Cs2TlPaF8 [I-4m2] / ML-r²SCAN / estimated band gap 3.89 eV
Cs2SrCuCl6 [Fm-3m] / ML-r2SCAN+rVV10 / hole mass 3.06 m_e
Y3Bi5O12 [Ia-3d] / ML-r²SCAN / electronic permittivity by r2SCAN 5.06
triclinic Na3Hf2In2P5O21 [P-1] / ML-r²SCAN / hole mass 10.5 m_e
GaN channel with an a-TaO1.82N0.45 dielectric / ML-r2SCAN with hybrid band edges (remark: a learned potential made the glass; this method failed a lab check) / electron barrier 0.81 eV
amorphous Ge34As16Si15Se27S8 / ML-r2SCAN+D3 (remark: a learned potential made the glass) / formation energy -0.08 eV/atom
amorphous SiO2/HfO2 with an oxide layer of 75% Tl and 25% Sc / ML-r²SCAN (remark: a learned potential made the glass; this method failed a lab check; the HfO2 is largely crystalline) / threshold shift -1.001 V
monoclinic InGe2(BO3)2 [P21/c] / ML-r2SCAN+U+rVV10 and HSE06 / static dielectric constant 8.2
SiP2 [Pbam], C on P's site / ML-DD-RSH-CAM (remark: further charges may be stable) / transition level above valence band (+1/0) 0.04 eV
orthorhombic Al5BiP4 [Pna21], (110) slab / ML-r²SCAN / ionization energy 5.38 eV
tetragonal Ba2In7Ga [P-4m2] / ML-r²SCAN / formation energy -0.47 eV per atom
InAl3Sb4 [Pmm2] / ML-r2SCAN+rVV10 / estimated band gap 1.09 eV